Machine-learning estimates, not calculations

Pm-3m NdHg (100)/Pm-3m LaZn (111)
functional: surrogate r²SCAN+rVV10
work of separation W_sep: 2.12 J m⁻²

Im-3m Cr (111)/Pm-3n Mo3Ga (100)
functional: surrogate r²SCAN+rVV10
work of separation W_sep: 4.68 J m⁻²

P4/nmm CaHBr (001)/R-3m CuCrO2 (1-102)
functional: surrogate r²SCAN+rVV10
work of separation W_sep: 0.33 J m⁻²

P6/mmm ScB2(11-20) on Pnma NiSi(111)
functional: surrogate r²SCAN+rVV10
work of separation W_sep: 3.9 J m⁻²

I41md NbP (101)/Fm-3m Pt (100)
functional: surrogate r²SCAN+rVV10
work of separation W_sep: 4.74 J m⁻²

Pb (111) deposited on Ta-terminated Ta2N (10−11) (ε-Fe2N type)
functional: surrogate r²SCAN+rVV10
remark: this method has passed no lab check, and failed one on pairs that react
work of separation W_sep: 2.68 J m⁻²

I4/mmm TiH2 (101)/Fm-3m YSe (100)
functional: surrogate r²SCAN+rVV10
work of separation W_sep: 0.95 J m⁻²

P63/mmc Sm (0001)/Cmcm YGe3 (001)
functional: surrogate r²SCAN+rVV10
work of separation W_sep: 2.36 J m⁻²

P63/mmc Ti2GaN (0001)/Pm-3m YAg (110)
functional: surrogate r²SCAN+rVV10
work of separation W_sep: 3.03 J m⁻²

P6322 BaAl2O4(0001) on P63mc BeO(0001)B
functional: surrogate r²SCAN+rVV10
work of separation W_sep: 2.38 J m⁻²

Pm-3m TbHg (100)/P-421m AgYTe2 (001)
functional: surrogate r²SCAN+rVV10
remark: this method failed a lab check: work of separation
work of separation W_sep: 1.7 J m⁻²

Fm-3m Au (100)/Pm-3m Ca3SnO (100)
functional: surrogate r²SCAN+rVV10
remark: this method failed a lab check: work of separation
work of separation W_sep: 1.38 J m⁻²

Pm-3m SrTiO3 (110)/P-43m Cu3VS4 (110)
functional: surrogate r²SCAN+rVV10
work of separation W_sep: 0.87 J m⁻²

P213 CoSi(111) on P63mc AlN(0001)B
functional: surrogate r²SCAN+rVV10
remark: this method failed a lab check: work of separation
work of separation W_sep: 2.87 J m⁻²

Fm-3m Au (100)/Pm-3m Cu3Au (110)
functional: surrogate r²SCAN+rVV10
work of separation W_sep: 2.98 J m⁻²

Fm-3m DyH2 (111)/Pmmn RuB2 (100)
functional: surrogate r²SCAN+rVV10
work of separation W_sep: 2.64 J m⁻²